Properties predicted by machine learning for known or invented materials (not simulated directly):

With ML-r2SCAN+rVV10, we obtain for fcc Th(100) on a rutile RuO<sub>2</sub>(110) substrate a contact potential of -2.09 eV.
Calculations on Cmcm HfGe2(010) on Pnma TiSi(001) with ML-r2SCAN+rVV10 yield a contact potential of 0.12 eV.
With ML-r2SCAN+rVV10, we obtain for orthorhombic PtSi(011) on a rhombohedral B<sub>13</sub>C<sub>2</sub>(01-12) substrate a contact potential of 0.00 eV.
Calculations on I4/mcm CuAl2(211) on Pm-3m RuAl(100) with ML-r2SCAN+rVV10 yield a contact potential of -0.07 eV.
With ML-r2SCAN+rVV10, we obtain for hexagonal V<sub>2</sub>AlC(0001) on a rhombohedral LiPb(10-11) substrate a contact potential of 1.17 eV.
With ML-r2SCAN+rVV10, we obtain for L10 NbIr(110) on a CsCl-type YbIn(100) substrate a contact potential of 0.94 eV.
With ML-r2SCAN+rVV10, we obtain for Pbcn W2C(111) on I4/m Ti5Se4(110) a contact potential of 0.75 eV.
Calculations on FeB-type ZrGe(110) on a cubic LaTe(100) substrate, coincidence cell 2 with ML-r2SCAN+rVV10 yield a contact potential of 1.03 eV.
With ML-r2SCAN+rVV10, we obtain for α-Ti<sub>2</sub>Se(100) on a tetragonal Nb<sub>5</sub>Ge<sub>3</sub>(101) substrate a contact potential of -0.07 eV.
Calculations on tetragonal TaO<sub>2</sub>(100) on a cubic ZrN(100) substrate with ML-r2SCAN+rVV10 yield a contact potential of 2.49 eV.
With ML-r2SCAN+rVV10, we obtain for I4/mmm In(110) on Fm-3m YSb(100) a contact potential of 0.01 eV.
With ML-r2SCAN+rVV10, we obtain for cubic Fe(100) on a tetragonal TiAl<sub>3</sub>(112) substrate, coincidence cell 4 a contact potential of -0.34 eV.
With ML-r2SCAN+rVV10, we obtain for C15 ZrW<sub>2</sub>(111) on a C15 NdPt<sub>2</sub>(110) substrate a contact potential of 1.08 eV.
With ML-r2SCAN+rVV10, we obtain for γ′-Cu<sub>3</sub>Al(021) on a hexagonal Hf<sub>2</sub>S(0001) substrate a contact potential of 0.34 eV.
Calculations on hexagonal Dy(0001) on a tetragonal TaAs(001) substrate with ML-r2SCAN+rVV10 yield a contact potential of -1.04 eV.
Calculations on tetragonal ZrH<sub>2</sub>(101) on a cubic V<sub>3</sub>Sb(110) substrate, coincidence cell 2 with ML-r2SCAN+rVV10 yield a contact potential of 0.05 eV.
Calculations on P63/mmc Cr2AlC(0001) on P-6m2 ZrTe(10-11) with ML-r2SCAN+rVV10 yield a contact potential of 1.35 eV.
With ML-r2SCAN+rVV10, we obtain for I4/mmm In(101) on Pnma Ru2Si(001), fit 2 a contact potential of -0.70 eV.
Calculations on cubic AuZn(110) on a hexagonal Ru(0001) substrate, coincidence cell 2 with ML-r2SCAN+rVV10 yield a contact potential of -0.23 eV.
With ML-r2SCAN+rVV10, we obtain for Pm-3m FeNi3(110) on Pm-3m Ba3SnO(110) a contact potential of 2.58 eV.
With ML-r2SCAN+rVV10, we obtain for Fm-3m Cu(111) on P63/mcm Zr5Ge3(10-10) a contact potential of 1.19 eV.
Calculations on fcc Al(111) on a cubic YIr<sub>2</sub>(111) substrate, coincidence cell 3 with ML-r2SCAN+rVV10 yield a contact potential of 0.44 eV.
Calculations on Pnma Ir3Si4(100) on P4/nmm TaMoN(001) with ML-r2SCAN+rVV10 yield a contact potential of 1.94 eV.
With ML-r2SCAN+rVV10, we obtain for R-3m LiPb(11-20) on Pm-3m NdZn(110) a contact potential of 0.46 eV.
Calculations on hexagonal Zr(0001) on a tetragonal CoPt(101) substrate with ML-r2SCAN+rVV10 yield a contact potential of -0.73 eV.
Calculations on hexagonal Cr<sub>2</sub>AlC(0001) on a NiAs-type RhTe(10-10) substrate with ML-r2SCAN+rVV10 yield a contact potential of -0.02 eV.
Calculations on I4/mmm In(101) on Cmcm CrB(111) with ML-r2SCAN+rVV10 yield a contact potential of -1.14 eV.
With ML-r2SCAN+rVV10, we obtain for α-Ti<sub>3</sub>SiC<sub>2</sub>(10-12) on an A15 Nb<sub>3</sub>Au(110) substrate a contact potential of 0.18 eV.
With ML-r2SCAN+rVV10, we obtain for bcc Nb(110) on a TiSi<sub>2</sub>(111) (Fddd) substrate a contact potential of 0.16 eV.
With ML-r2SCAN+rVV10, we obtain for orthorhombic Pd<sub>2</sub>B(101) on a fcc Co(100) substrate a contact potential of 0.64 eV.
With ML-r2SCAN+rVV10, we obtain for P63/mcm Zr5Si3(10-10) on C2/m Ta2Te3(20-1) a contact potential of -1.27 eV.
Calculations on hexagonal Cr<sub>2</sub>AlC(0001) on a hexagonal Mo<sub>2</sub>GaC(0001) substrate with ML-r2SCAN+rVV10 yield a contact potential of -0.01 eV.